These calculated values have been blurred a little, so none is exact.

If approximate r2SCAN meta-GGA is used for Mg substituting for Al paired with Zn substituting for Al in alpha-aluminium oxide (R-3c), the resulting double acceptor level (−/2−) above Ev is about 1.55 eV.
Modelling P in Mo at 600 K with approximate r2SCAN meta-GGA, one finds that the segregation free energy at grain boundaries (ΔF_seg) is about -1.5 eV.
If approximate PBE0 is used for Zn substituting for In paired with interstitial F in bixbyite indium sesquioxide (Ia-3) (remark: Zn_In–F_i(0) can rearrange into a lower defect; the host may rearrange around Zn_In–F_i(0); Zn_In–F_i can rearrange into a lower defect), the resulting acceptor level (0/−) above Ev is about 0.9 eV.
The entry for Sc substituting for Zr paired with Si substituting for Zr in monoclinic zirconium oxide (remark: some electrons of Sc_Zr–Si_Zr(-2) may be the host's own) records the approximate PBE0 double acceptor level (−/2−) above Ev as 5.6 eV.
We report the approximate HSE06 with spin–orbit coupling valence band offset of In0.3125Al0.4375Ga0.25As with respect to Al0.875Ga0.125As for the In0.3125Al0.4375Ga0.25As/AlGaAs (Al fraction 0.875) heterojunction, strained to GaAs (001) as about 0.45 eV.
Approximate r²SCAN+rVV10 with HSE06 band edges predicts the φBp for Pm-3m VIr3(110) on Pnma CaTiO3(100) (remark: this method failed a lab check: a barrier's change between two metals on one substrate) to be 3.57 eV.
Result for P63/mmc MoS2(0001) on P42/mnm MgF2(101), approximate r²SCAN+rVV10 with HSE06 band edges level, conduction band offset of MoS2 with respect to MgF2: about -3.34 eV.
With exchange and correlation described by approximate HSE06 hybrid DFT, the metastable acceptor level (0/−) above Ev for In substituting for Ga paired with interstitial H in zinc-blende gallium(III) arsenide is about 0.3 eV.
